Surrogate-model predictions for known or invented materials (not calculations).

ML-HSE06 + SOC run on ZnS0.875Te0.125/Al0.5Ga0.5As on GaAs(001) (remark: this method failed a lab check) finished: valence-band edge of ZnS0.875Te0.125 above that of Al0.5Ga0.5As = -0.68 eV
ML-r²SCAN run on HfRh gate on a-ZrO2 (remark: a learned potential made the glass) finished: unrelaxed work of separation = 3.61 J/m2
ML-r²SCAN run on Au (space group Fm-3m), dilute Ge solute finished: solution energy E_sol (elemental solute reference) = 0.65 eV
ML-HSE run on ZnAl2SnO5 (space group Pca21, no. 29) finished: ion-clamped dielectric constant = 3.48